Learned estimates of DFT results for known or invented materials:

| Compound | Method | Remark | Valence offset (film less substrate) [eV] |
|---|---|---|---|
| film of LaCrO3(100) (Pnma) on AgI(110) (F-43m) | ML-r²SCAN+rVV10 with HSE06 band edges | - | -0.57 |
| film of SrBi2Ta2O9(100) (Cmc2_1) on TmOI(001) (P4/nmm) | ML-r²SCAN+rVV10 with HSE06 band edges | 4f levels left out | -1.64 |
| film of Bi2Se3(0001) (R-3m) on KBr(100) (Fm-3m) | ML-r²SCAN+rVV10 with HSE06 band edges | - | 0.90 |
| Cm ScAl3N4(010) [wurtzite (11-20)] on P63/mmc K3As(0001), fit 2 | ML-r²SCAN+rVV10 with HSE06 band edges | - | -2.52 |